Machine-learning estimates, not calculations

{"formula": "W5Si3(100) on top of LiPb(10-11)", "xc": "estimated r²SCAN+rVV10", "work of separation [J/m²]": 2}
{"formula": "ZrGe(001) on top of TiH2(101)", "xc": "estimated r²SCAN+rVV10", "work of separation [J/m²]": 1.9}
{"formula": "Fm-3m YB12(110) on Fd-3m HfW2(100)", "xc": "estimated r²SCAN+rVV10", "work of separation [J/m²]": 5.2}
{"formula": "Pd2Ge(10-10) on top of NaRhO2(10-14)", "xc": "estimated r²SCAN+rVV10", "remark": "this method failed a lab check: work of separation", "work of separation [J/m²]": 1.6}
{"formula": "TbHg(110) on top of cubic TaN(100)", "xc": "estimated r²SCAN+rVV10", "work of separation [J/m²]": 2.3}
{"formula": "Ba(110) bonded to VSi2(0001) (C40 type)", "xc": "estimated r²SCAN+rVV10", "remark": "this method has passed no lab check, and failed one on pairs that react", "work of separation [J/m²]": 1.8}
{"formula": "AlGaN2(100) [wurtzite (11-20)] on top of K2SO4(100)", "xc": "estimated r²SCAN+rVV10", "work of separation [J/m²]": 0.6}
{"formula": "Nb4AlC3(0001) on top of BaMoO3(111)", "xc": "estimated r²SCAN+rVV10", "work of separation [J/m²]": 3}
{"formula": "TiGa3(001) on top of PtGe(001)", "xc": "estimated r²SCAN+rVV10", "work of separation [J/m²]": 2.5}
{"formula": "CuMnAs(001) on top of TaB(111)", "xc": "estimated r²SCAN+rVV10", "work of separation [J/m²]": 3.8}
{"formula": "AlN(0001)B on top of PtS2(0001)", "xc": "estimated r²SCAN+rVV10", "work of separation [J/m²]": 0.9}
{"formula": "Tl(0001) bonded to NaCl(110) (rock salt type)", "xc": "estimated r²SCAN+rVV10", "remark": "this method failed a lab check: a work of adhesion's change between two substrates", "work of separation [J/m²]": 0.3}
{"formula": "P63/mmc Co(10-10) on P63/mmc Ru(0001)", "xc": "estimated r²SCAN+rVV10", "work of separation [J/m²]": 4.4}
{"formula": "P21/c TaON(100) on Cmcm CsCuO(100)", "xc": "estimated r²SCAN+rVV10", "work of separation [J/m²]": 0.8}
{"formula": "IrGe4(10-11) on top of FeSi(100)", "xc": "estimated r²SCAN+rVV10", "remark": "this method failed a lab check: work of separation", "work of separation [J/m²]": 3}
{"formula": "R-3m BaSiF6(11-20) on Pm-3m BaSnO3(110)", "xc": "estimated r²SCAN+rVV10", "work of separation [J/m²]": 0.6}